However they are worded, all statements below give machine-learned estimates of the named method's results, not calculations or measurements. Some random noise has been added.

For a substitutional In atom at the Si(110) face beneath a layer of BaGe6 (relaxed from COD 4341768) (remark: an idealized interface), the ML-estimated r2SCAN dopant segregation energy is about -2.14 eV.
The segregation energy per dopant atom obtained with ML-estimated r2SCAN for an extra B atom between lattice sites at the interface that Si(001) forms with Rh2Ge (Co2Si type) (remark: an idealized interface) is about -4.1 eV.
The entry for Mg on a host lattice site at the interface of Hf5Ge3 (Mn5Si3 type) on Si(001) (remark: an idealized interface) records the ML-estimated r2SCAN segregation energy (dopant energy at the best interface site minus that inside the semiconductor) as about -2.9 eV.
For B on a host lattice site at the Si(111) face beneath a layer of TiAl2 (relaxed from COD 1528043) (remark: an idealized interface), the ML-estimated r2SCAN energy of segregation (dopant at the optimal interface site minus dopant in the semiconductor) is about -1.13 eV.
Within the ML-estimated r2SCAN approximation, the segregation energy for a substitutional Se atom located at the Si(111)/Ir (fcc) boundary (remark: an idealized interface) takes the value -2.0 eV.
Applied to the Ga_Si substitutional defect sitting between the Ti2AlN film and the Si(001) surface (remark: an idealized interface), ML-estimated r2SCAN gives the minimum segregation energy (interface minus semiconductor interior, at the most favourable site) as -0.8 eV.
Using ML-estimated r2SCAN, we find that the interface segregation energy (referenced to the dopant inside the semiconductor, negative if the best interface site attracts it) for C at a site normally held by Ge at the interface of La (fcc) on Ge(001) (remark: an idealized interface) is -1.58 eV.
For the segregation energy (dopant energy at the best interface site minus that inside the semiconductor) of an extra Cu atom between lattice sites at the buried interface of HfGe2 (C49)-covered Si(001) (remark: an idealized interface), ML-estimated r2SCAN yields -1.1 eV.
Turning to a substitutional Te atom sitting between the YGa6 film and the SiGe(001) surface (remark: an idealized interface), the ML-estimated r2SCAN dopant segregation energy (positive if the dopant prefers the semiconductor interior to every interface site) amounts to -0.9 eV.
In the case of one Cl atom in an interstitial position where ScPt3 (relaxed from COD 1523300) meets Si(001) (remark: an idealized interface), the segregation energy (negative when the best interface site is more stable than a site inside the semiconductor) from ML-estimated r2SCAN is -2.38 eV.
System: In at a site normally held by Si at the YGe/Si(001) interface (remark: an idealized interface); functional: ML-estimated r2SCAN; bulk-to-interface transfer energy (dopant energy at the best interface site minus that in the semiconductor): -1.2 eV.
ML-estimated r2SCAN | a substitutional S atom at the PdGa5/Si(001) interface (remark: an idealized interface) | segregation energy per atom (most stable interface position minus a position inside the semiconductor) | -2.5 eV
We report the ML-estimated r2SCAN segregation energy for the LaIr2/Si(110) heterointerface hosting a substitutional Se atom (remark: an idealized interface) as -2.4 eV.
